{"formula": "tetragonal ordered Cd0.5Zn0.5S", "sg": "P-4m2", "case": "In_Cd", "xc": "ML-r2SCAN with HSE06 band edges", "remark": "further charges may be stable", "ε(+1/0) − E_v [eV]": 2.52}
{"formula": "tetragonal LiCd2GaS4", "sg": "I-42m", "case": "H_i", "xc": "ML-HSE06", "remark": "further charges may be stable", "ε(+1/0) − E_v [eV]": 2.54}
{"formula": "La3Si2O8F", "sg": "C2/c", "case": "F vacancy", "xc": "ML-DD-RSH-CAM", "remark": "further charges may be stable", "ε(+1/0) − E_v [eV]": 6.19}
{"formula": "WSiP3", "sg": "P-3m1", "case": "Se on P's site", "xc": "ML-HSE06", "remark": "further charges may be stable", "ε(+1/0) − E_v [eV]": 1.09}
{"formula": "triclinic Ba(AsF6)F", "sg": "P-1", "case": "La_Ba", "xc": "ML-r2SCAN with HSE06 band edges", "remark": "further charges may be stable", "ε(+1/0) − E_v [eV]": 4.41}
{"formula": "orthorhombic Na3IO5", "sg": "Cmcm", "case": "V_O", "xc": "ML-r2SCAN with HSE06 band edges", "remark": "further charges may be stable", "ε(+1/0) − E_v [eV]": 1.53}
{"formula": "Tl3AlO6", "sg": "P3m1", "case": "Al vacancy", "xc": "ML-r2SCAN with HSE06 band edges", "remark": "further charges may be stable", "ε(+1/0) − E_v [eV]": 1.00}
{"formula": "TiSnO4", "sg": "I41md", "case": "Cr on Sn's site", "xc": "ML-r2SCAN with HSE06 band edges", "remark": "further charges may be stable", "ε(+1/0) − E_v [eV]": 1.20}
{"formula": "monoclinic SnPt2S4", "sg": "P2/m", "case": "Br_S", "xc": "ML-DD-RSH-CAM", "remark": "further charges may be stable", "ε(+1/0) − E_v [eV]": 0.88}
{"formula": "tetragonal MgMnS2", "sg": "P-4m2", "case": "V_Mg", "xc": "ML-HSE06", "remark": "further charges may be stable", "ε(+1/0) − E_v [eV]": 0.45}
{"formula": "tetragonal Mg2HgZnS4", "sg": "I-42m", "case": "Sm_Hg", "xc": "ML-r2SCAN with HSE06 band edges", "remark": "further charges may be stable; 4f levels left out", "ε(+1/0) − E_v [eV]": 2.75}
{"formula": "trigonal SrCa6As2O14", "sg": "P-31m", "case": "O_i", "xc": "ML-HSE06", "remark": "further charges may be stable", "ε(+1/0) − E_v [eV]": 0.86}
{"formula": "tetragonal MgSnP2", "sg": "P-4m2", "case": "V_P", "xc": "ML-DD-RSH-CAM", "remark": "further charges may be stable", "ε(+1/0) − E_v [eV]": 1.00}
{"formula": "trigonal In4As3PO16", "sg": "P3121", "case": "As_i", "xc": "ML-DD-RSH-CAM", "remark": "further charges may be stable", "ε(+1/0) − E_v [eV]": 5.86}
{"formula": "orthorhombic NaC6F5", "sg": "Cmcm", "case": "V_F", "xc": "ML-r2SCAN+rVV10 with HSE06 band edges", "remark": "further charges may be stable", "ε(+1/0) − E_v [eV]": 0.51}
{"formula": "baghdadite (Ca3ZrSi2O9)", "case": "F_O", "xc": "ML-r2SCAN with HSE06 band edges", "remark": "further charges may be stable", "ε(+1/0) − E_v [eV]": 5.33}
{"formula": "tetragonal ordered Hg0.5Cd0.5Te", "sg": "P-4m2", "case": "Ga_Cd", "xc": "ML-r2SCAN+rVV10 with HSE06 band edges", "remark": "further charges may be stable", "ε(+1/0) − E_v [eV]": 0.70}
{"formula": "rhombohedral Sr3MgPtO6", "sg": "R-3c", "case": "N_O", "xc": "ML-DD-RSH-CAM", "remark": "further charges may be stable", "ε(+1/0) − E_v [eV]": 1.80}
{"formula": "orthorhombic Y2WO6", "sg": "P212121", "case": "Zr_Y", "xc": "ML-r2SCAN with HSE06 band edges", "remark": "further charges may be stable", "ε(+1/0) − E_v [eV]": 3.94}
{"formula": "Ga2O3", "sg": "R-3c", "case": "F on O's site", "xc": "ML-HSE06", "remark": "further charges may be stable", "ε(+1/0) − E_v [eV]": 4.64}
{"formula": "TlCd(NO2)3", "sg": "R3", "case": "Tb on Cd's site", "xc": "ML-r2SCAN with HSE06 band edges", "remark": "further charges may be stable; 4f levels left out", "ε(+1/0) − E_v [eV]": 2.57}
{"formula": "monoclinic AgGa2AsSe2", "sg": "Cm", "case": "Ga_Ag", "xc": "ML-r2SCAN with HSE06 band edges", "remark": "further charges may be stable", "ε(+1/0) − E_v [eV]": 0.82}
{"formula": "rhombohedral Ba6SnNb4O18", "sg": "R-3m", "case": "Y_Ba", "xc": "ML-HSE06", "remark": "further charges may be stable", "ε(+1/0) − E_v [eV]": 4.06}